# Output of a DFT surrogate for materials that may not exist

glassy Ge9S91 / ML-r2SCAN+D3 (remark: a learned potential made the glass) / estimated band gap excluding tail states: 2.5 eV
glassy Ta0.4Si0.28Mg0.23Y0.09O1.473N0.302 / ML-HSE (remark: a learned potential made the glass) / estimated bandgap energy with band tails included: 4.0 eV
glassy Ge16Si60Se24 / ML-r2SCAN+D3 (remark: a learned potential made the glass) / estimated band gap excluding tail states: 1.6 eV
glassy As20Ge7Se45Te28 / ML-r2SCAN+D3 (remark: a learned potential made the glass) / estimated band gap excluding tail states: 1.4 eV
glassy Sb7Si11Ga6Se76 / ML-HSE (remark: a learned potential made the glass) / estimated band gap excluding tail states: 2.0 eV
amorphous Si58Au25Al17 oxide / ML-r²SCAN (remark: a learned potential made the glass) / estimated bandgap energy with band tails included: 3.1 eV
amorphous Sb67La17Al16 oxynitride with 40% N / ML-HSE (remark: a learned potential made the glass) / estimated bandgap energy with band tails included: 2.8 eV
glassy La0.53Si0.36Al0.11O1.222N0.305 / ML-HSE (remark: a learned potential made the glass) / estimated bandgap energy with band tails included: 4.3 eV
amorphous Ge41Te41S18 / ML-HSE (remark: a learned potential made the glass) / estimated band gap excluding tail states: 1.4 eV
glassy 39.6Sc2O3-40.3SiO2-9.7Al2O3-10.4TiO2 (mol%) / ML-HSE (remark: a learned potential made the glass) / estimated bandgap energy with band tails included: 4.9 eV
glassy Si0.77Sc0.16Al0.07O1.126N0.506 / ML-r²SCAN (remark: a learned potential made the glass) / estimated bandgap energy with band tails included: 3.2 eV
glassy As36Ge19Se38Te7 / ML-r2SCAN+D3 (remark: a learned potential made the glass) / estimated band gap excluding tail states: 1.4 eV
glassy Si0.52La0.48O1.194N0.377 / ML-HSE (remark: a learned potential made the glass) / estimated bandgap energy with band tails included: 4.4 eV
amorphous Ge48Sb11Se22S19 / ML-HSE (remark: a learned potential made the glass) / estimated band gap excluding tail states: 1.6 eV
glassy Si0.83Ta0.17O1.491N0.396 / ML-HSE (remark: a learned potential made the glass) / estimated bandgap energy with band tails included: 3.6 eV
glassy As18Ga16S66 / ML-r2SCAN+D3 (remark: a learned potential made the glass) / estimated band gap excluding tail states: 1.8 eV
amorphous Sb90Mg10 oxynitride with 14% N / ML-HSE (remark: a learned potential made the glass) / estimated bandgap energy with band tails included: 2.9 eV
amorphous La64Sc25Sb11 oxide / ML-HSE (remark: a learned potential made the glass) / estimated bandgap energy with band tails included: 4.7 eV
glassy As16Si26Ga15Te20Se23 / ML-HSE (remark: a learned potential made the glass) / estimated band gap excluding tail states: 1.9 eV
glassy Ge11Si3Se86 / ML-r2SCAN+D3 (remark: a learned potential made the glass) / estimated band gap excluding tail states: 1.7 eV
amorphous Bi31Si31S38 / ML-HSE (remark: a learned potential made the glass) / estimated band gap excluding tail states: 1.9 eV
glassy Al0.48Si0.39Ti0.13O0.993N0.511 / ML-HSE (remark: a learned potential made the glass) / estimated bandgap energy with band tails included: 3.2 eV
glassy Ga12Ge4Se84 / ML-HSE (remark: a learned potential made the glass) / estimated band gap excluding tail states: 2.0 eV
glassy Si13As19Ga16S52 / ML-HSE (remark: a learned potential made the glass) / estimated band gap excluding tail states: 2.6 eV